According to ML-HSE06+SOC, the junction between GaP and AlAs, strained to GaAs (001) (remark: this method failed a lab check) has a hole barrier from the first layer into the second layer of 0.30 eV.

According to ML-HSE06+SOC, the junction between Zn₀.₄₃₇₅Hg₀.₅₆₂₅S and In₀.₁₂₅Al₀.₁₂₅Ga₀.₇₅Sb, strained to InAs₀.₈₁₂₅P₀.₁₈₇₅ (001) (remark: this method failed a lab check) has a hole barrier from the first layer into the second layer of -1.22 eV.

At the ML-HSE06+SOC level, In0.25Ga0.75As0.5Sb0.5/AlAs on AlAs0.0625P0.9375(001) (remark: this method failed a lab check) shows a hole barrier from the first layer into the second layer of 1.42 eV.

At the ML-HSE06+SOC level, GaAs/GaAs0.8125P0.1875 on InAs(001) (remark: this method failed a lab check) shows a hole barrier from the first layer into the second layer of 0.03 eV.

According to ML-HSE06+SOC, the junction between GaAs and In₀.₅Al₀.₁₈₇₅Ga₀.₃₁₂₅As, strained to InP (001) (remark: this method failed a lab check) has a hole barrier from the first layer into the second layer of 0.27 eV.

According to ML-HSE06+SOC, the junction between Al₀.₅In₀.₅P and Ga₀.₁₂₅Al₀.₈₇₅As, strained to Al₀.₂₅Ga₀.₇₅As (001) (remark: this method failed a lab check) has a hole barrier from the first layer into the second layer of -0.29 eV.

According to ML-HSE06+SOC, the junction between Ga₀.₅Al₀.₅P and AlP, strained to In₀.₆₈₇₅Al₀.₃₁₂₅P (001) (remark: this method failed a lab check) has a hole barrier from the first layer into the second layer of 0.30 eV.

At the ML-HSE06+SOC level, the junction between Ga₀.₄₃₇₅In₀.₅₆₂₅P and Al₀.₂₅Ga₀.₇₅As₀.₈₁₂₅Sb₀.₁₈₇₅, strained to GaAs (001) (remark: this method failed a lab check) shows a hole barrier from the first layer into the second layer of -0.63 eV.